# Values estimated by a neural network for possibly hypothetical materials

| Compound | Space group | System | Functional | Remark | Result |
|---|---|---|---|---|---|
| PbBi3Ag2 | P-3m1 | - | ML-r²SCAN+rVV10 | - | predicted band-gap energy 0.00 eV |
| ScIn6Al | P4/mmm | - | ML-r2SCAN | - | predicted band-gap energy 0.00 eV |
| MnCuP4O12 | R-3, no. 148 | - | ML-r²SCAN+U | - | shear modulus 36.7 GPa |
| ZrTi2Si3Pb6O18 | R3m, no. 160 | Tl dopant on a Pb site, at the allowed chemical potentials that minimize its formation energy | ML-r²SCAN with HSE06 band edges | further charges may be stable | formation energy ΔEf with the Fermi level at the center of the bandgap 0.02 eV |